Surrogate-model predictions

With ML-estimated HSE06, we obtain for the Cu_i defect with interstitial Ni as its nearest neighbour in hexagonal La2O3 (remark: shallow levels aren't counted) a depth of the -2/-3 level below the CBM of 0.16 eV.
Calculations on O on Si's site next to interstitial N in 4H-SiC with estimated HSE06 (remark: shallow levels aren't counted) yield a 0/-1 thermodynamic level below the CBM of 0.74 eV.
With ML-estimated HSE06, we obtain for substitutional Be on the Ga site next to the Re_In substitutional defect in InGaZnO4 (P2/m) (an ordered alloy) (remark: shallow levels aren't counted) a depth of the +1/0 level below the CBM of 0.5 eV.
Calculations on substitutional Li on the Zr site next to one Hf atom in place of a host Zr atom in monoclinic ZrO2 with ML-HSE06 (remark: shallow levels aren't counted) yield a 0/-1 thermodynamic level below the CBM of 4.13 eV.
Calculations on a single K atom replacing Sc as a nearest neighbour of the Co_i defect in cubic Sc2O3 with ML-estimated HSE06 (remark: shallow levels aren't counted) yield a transition level below conduction band (-2/-3) of 0 eV.
Calculations on Be in place of one Al atom paired with an extra, interstitial C atom in sapphire (Al2O3) with surrogate HSE06 (remark: shallow levels aren't counted) yield a +3/+1 level below the conduction band minimum of 5.38 eV.
Calculations on the Mo_Ga-N_O complex in β-Ga2O3 (C2/m) with estimated HSE06 (remark: shallow levels aren't counted) yield a depth of the +2/+1 level below the CBM of 1.95 eV.
Calculations on the nearest-neighbour pair of the Fe-on-Al substitution and one H atom in an interstitial position in wurtzite AlN with estimated HSE06 (remark: shallow levels aren't counted) yield a charge transition level (0/-1) below the conduction band minimum of 1.43 eV.
Calculations on the nearest-neighbour pair of interstitial Cu and one Nb atom in place of a host Ge atom in rutile GeO2 with surrogate HSE06 (remark: shallow levels aren't counted) yield a transition level below conduction band (+2/+1) of 0.55 eV.
With ML-HSE06, we obtain for the N_F-Li_i pair in CaF2 (Fm-3m) (remark: shallow levels aren't counted) a charge transition level (+1/0) below the conduction band minimum of 6.45 eV.
With surrogate HSE06, we obtain for the Cl_O-Sn_O pair in rutile SnO2 (P42/mnm) (remark: shallow levels aren't counted) a +2/+1 transition level relative to the CBM (downward) of 1.08 eV.
With estimated HSE06, we obtain for the H interstitial and a single Li atom replacing In side by side in bixbyite In2O3 (Ia-3) (remark: shallow levels aren't counted) a transition level below conduction band (+2/+1) of 2.39 eV.
With ML-predicted HSE06, we obtain for Li on the Al site paired with P replacing an Al atom in rhombohedral LaAlO3 (R-3c) (remark: shallow levels aren't counted) a charge transition level (+1/0) below the conduction band minimum of 4.65 eV.
With ML-HSE06, we obtain for the Hf_Si-V_N complex in β-Si3N4 (remark: shallow levels aren't counted) a depth of the -2/-3 level below the CBM of 0.58 eV.
With ML-estimated HSE06, we obtain for a vacant Hf site beside Al substituting for Hf in monoclinic HfO2 (remark: shallow levels aren't counted) an energy of the -3/-5 transition below the conduction band bottom of 3.23 eV.
Calculations on the nearest-neighbour configuration of one Mo atom in place of a host Ga atom and As on the N sublattice in wurtzite GaN (P63mc) with surrogate HSE06 (remark: shallow levels aren't counted) yield a ε(+3/+2) measured down from the conduction band edge of 2.44 eV.
With estimated HSE06, we obtain for a complex of the P_O substitutional defect and Ga substituting for O at nearest-neighbour separation in tetragonal SrTiO3 (remark: shallow levels aren't counted) a transition level below conduction band (+8/+6) of 1.88 eV.
With ML-estimated HSE06, we obtain for the Hf_B substitutional defect with the Na interstitial as its nearest neighbour in zinc-blende BAs (remark: shallow levels aren't counted) a charge transition level (+2/0) below the conduction band minimum of 0.19 eV.
Calculations on the 1NN complex of Si on the Zr sublattice with one Ta atom in place of a host Zr atom in HfZrO4 (Pc) (an ordered alloy) with ML-estimated HSE06 (remark: shallow levels aren't counted) yield a CBM-referenced depth of ε(-2/-3) of 0.2 eV.
With estimated HSE06, we obtain for a single C interstitial and O on the C sublattice side by side in C (Fd-3m) (remark: shallow levels aren't counted) a E_C − ε(-1/-2) of 0.17 eV.
With surrogate HSE06, we obtain for a complex of Sn on the Si sublattice and the Si vacancy at nearest-neighbour separation in quartz (SiO2) (P3221) (remark: shallow levels aren't counted) a distance of the 0/-1 level below the conduction band of 4.59 eV.
With surrogate HSE06, we obtain for As substituting for Zr paired with substitutional Mg on the Zr sublattice in zircon (ZrSiO4) (remark: shallow levels aren't counted) a CBM-referenced depth of ε(-1/-3) of 2.24 eV.
With surrogate HSE06, we obtain for the Mn_i defect adjacent to one Y atom in place of a host Zn atom in zinc-blende ZnTe (remark: shallow levels aren't counted) a 0/-1 transition level relative to the CBM (downward) of 0.01 eV.